crystal; space group; theory; vibrational free energy at 1000 K [meV per atom]
B₂WO₆; #162; ML-DFT (r2SCAN); -97
TiNi₄GeO₈; #8; ML-r2SCAN+U; -187
Sb₂SO₆; #18; ML-r2SCAN+rVV10; -224
GaSiSe; R-3m; ML-r2SCAN+rVV10; -348
Na5AuO4; C2/m; ML-DFT (r2SCAN); -274
Sr₂InF₆; #5; ML-r2SCAN+U; -344
Fe₆Si₂B; #189; ML-DFT (r2SCAN); -261
Fe₄VNb₂SrO₁₂; #176; ML-r2SCAN+U; -228
KAlTi2O6; C2/c; ML-DFT (r2SCAN); -193
Co₂BiSbP₂O₁₀; #139; ML-r2SCAN+U; -200
SnCa₂O₄; #227; ML-DFT (r2SCAN); -223
ThHfSi2O8; I-4m2; ML-DFT (r2SCAN); -169
Re₃InN₆; #141; ML-DFT (r2SCAN); -185
ScTa7O19; P-6c2; ML-DFT (r2SCAN); -210
Co₂ZnF₆; #136; ML-r2SCAN+U; -279
AlScSrSe₃; #11; ML-r2SCAN+rVV10; -413